Approximate values: calculated results with some random noise added.

If you need the VBM of HgCdTe₂ relative to GeTe for a film of HgCdTe₂(001) [zincblende (100)] on cubic GeTe(100), approximate r2SCAN+rVV10 with HSE06 band edges gives -1.1 eV.
For a film of BP(110) on orthorhombic BaTiO₃(010), the VBM of BP relative to BaTiO₃ expected from approximate r2SCAN+rVV10 with HSE06 band edges is about 2.39 eV.
For a system consisting of C2/m Al2O3(100) on P42/nmc Zn3P2(001), the approximate r2SCAN+rVV10 with HSE06 band edges VBM of Al₂O₃ relative to Zn₃P₂ is about -5.27 eV.
The short answer is that the approximate r2SCAN+rVV10 with HSE06 band edges VBM of Ge₂As₂Te₅ relative to CsS for a film of Ge₂As₂Te₅(0001) on CsS(101) is -0.02 eV.
The approximate r2SCAN+rVV10 with HSE06 band edges data give the VBM of BeS relative to HfS₃ for F-43m BeS(110) on P21/m HfS3(001) as 0.15 eV.
Approximate r2SCAN+rVV10 with HSE06 band edges VBM of WS₂ relative to Zn₂PN₃ for a film of WS₂(0001) on Zn₂PN₃(100): 0.61 eV.
Approximate r2SCAN+rVV10 with HSE06 band edges puts the VBM of InAs relative to CsH for a film of InAs(110) on CsH(100) at 0.6 eV.
Approximate r2SCAN+rVV10 with HSE06 band edges predicts the VBM of LaCuOSe relative to OsAl₂ for a film of LaCuOSe(100) on OsAl₂(110) to be about -1.4 eV.
With exchange and correlation described by approximate r2SCAN+rVV10 with HSE06 band edges, the VBM of Sb₂Se₃ relative to K₂PdCl₆ for a film of Sb₂Se₃(100) on K₂PdCl₆(110) is about 1.2 eV.
We consider a film of K₂Te(111) on AlP(110), for which the approximate r2SCAN+rVV10 with HSE06 band edges VBM of K₂Te relative to AlP is 1.3 eV.
Here the VBM of B₆As relative to RbI for a film of B₆As(10-11) on RbI(100) is given by approximate r2SCAN+rVV10 with HSE06 band edges as about 0.55 eV.
